Estimates only: a machine-learned model predicted what each named method would give, and no value below is a calculation or measurement. Some random noise has been added.

In estimated DFT-r2SCAN, the energy of segregation (dopant at the optimal interface site minus dopant in the semiconductor) associated with an extra oxygen atom between lattice sites sitting between the PdIn film and the SiGe(001) surface (remark: an idealized interface) is about -1.10 eV.
The entry for one bismuth atom in place of a host Si atom at the buried interface of La$_{5}$Si$_{3}$ (relaxed from COD 1531377)-covered SiGe(001) (remark: an idealized interface) records the estimated DFT-r2SCAN segregation energy (best interface site versus semiconductor bulk, negative values favour pile-up) as about -1.6 eV.
Note on the titanium interstitial at the interface of Zr (hcp) on Ge(111) (remark: an idealized interface): interfacial segregation energy with estimated DFT-r2SCAN is about -2.84 eV.
We report the estimated DFT-r2SCAN segregation energy (dopant energy at the best interface site minus that inside the semiconductor) for Zr$_{3}$In on Si(001) with an interstitial chlorine atom at the interface (remark: an idealized interface) as -4.75 eV.
Going by estimated DFT-r2SCAN, the bulk-to-interface transfer energy (dopant energy at the best interface site minus that in the semiconductor) for a single palladium interstitial at the Sn/SiGe(110) interface (remark: an idealized interface) should be about -1.4 eV.
The estimated DFT-r2SCAN data give the minimum segregation energy (interface minus semiconductor interior, at the most favourable site) for an interface between Rh$_{3}$Se$_{8}$ and Si(001) containing carbon at an interstitial site (remark: an idealized interface) as -2.1 eV.
The estimated DFT-r2SCAN prediction for the dopant segregation energy (positive if the dopant prefers the semiconductor interior to every interface site) of substitutional carbon on the Ge site where NbGe$_{2}$ meets Ge(110) (remark: an idealized interface) is -0.67 eV.
Note on tin on the Si sublattice where Ta$_{2}$AlC meets Si(111) (remark: an idealized interface): solute segregation energy (energy with the dopant at its preferred interface site less that with it in the semiconductor) with estimated DFT-r2SCAN is 0.1 eV.
If estimated DFT-r2SCAN is used for Os on Si(111) with interstitial oxygen at the interface (remark: an idealized interface), the resulting dopant segregation energy (positive if the dopant prefers the semiconductor interior to every interface site) is -0.6 eV.
For the dopant segregation energy (best interface site relative to the semiconductor interior, negative if the interface is preferred) for one platinum atom in an interstitial position at the Ta/Si(110) interface (remark: an idealized interface), the estimated DFT-r2SCAN value is about -2.80 eV.
